Compound	Symmetry	Case	Functional	Remark	Result
a-Si0.66Zr0.21Nb0.13O1.098N0.645	-	-	ML-r²SCAN	a learned potential made the glass	static k value 10.7
Ca1 O1	P4/nmm	holmium replacing calcium, in the growth limit that most favours this defect	ML-r²SCAN+rVV10 with HSE06 band edges	further charges may be stable	formation energy for E_F in the middle of the band gap -1.35 eV
crystalline MoZrN2/amorphous HfO2, with 7 O/nm² at the interface	-	-	ML-r²SCAN	a learned potential made the glass; this method failed a lab check	effective metal work function 4.84 eV
bilayer LuS3	-	-	ML-r²SCAN+rVV10	this method failed a lab check	separation energy per unit area 0.353 J/m²